Estimates from a network trained on simulations for materials that may not exist (not simulated directly)

crystal & symmetry & case & functional & remark & result \\
\hline
melt-quenched amorphous Hf-B-W (34 at.% B and 6 at.% W, balance Hf) & - & - & ML-r2SCAN & a learned potential made the glass & gravimetric density 12.9 g cm⁻³ \\
ordered Zr$_{0.5}$Ti$_{0.5}$IrSb & Pm, monoclinic & - & ML-r2SCAN & - & formation energy from the elements -1.0 eV atom⁻¹ \\
crystalline Mo$_3$Ta/HfO$_2$ & - & - & ML-r2SCAN & a learned potential made the glass & work of adhesion W$_{ad}$ for rigid separation 2.8 J/m2 \\
OsCuSn & I4mm & - & ML-r2SCAN & - & bare plasma frequency ω$_{pl}$ 4.6 eV \\
amorphous Fe48Co28P24 & - & - & ML-r2SCAN & a learned potential made the glass & gravimetric density 7.4 g cm⁻³ \\
Bi2 S2 Se1 & C2/m, monoclinic & (40-1)-oriented surface & ML-r²SCAN+rVV10 & - & surface energy per unit area 0.3 J/m2 \\
Hf1 O8 S2 & Pnma, orthorhombic & - & ML-r²SCAN+rVV10 & - & electron band mass 1.6 mₑ \\
glassy S-As-Sb (8 at.% As and 8 at.% Sb, balance S) & - & - & ML-r²SCAN+D3 & a learned potential made the glass & predicted band gap (tail states excluded) 2.0 eV \\
Cu3As2O8 & P-1 & (011) surface, from the bulk band edges & ML-r2SCAN & - & valence band maximum below the vacuum level 6.9 eV \\
ordered Mg$_{0.75}$Zn$_{0.25}$Te & P-43m, cubic & - & ML-r2SCAN & - & B$_0$ 40 GPa \\
Ag2 Mn1 Te2 & P2/c, monoclinic & - & ML-r²SCAN+rVV10 & - & modulus of rigidity (G) 15 GPa \\
Cu3InSe4 & I-42m & - & ML-r2SCAN & - & predicted band gap 0.0 eV \\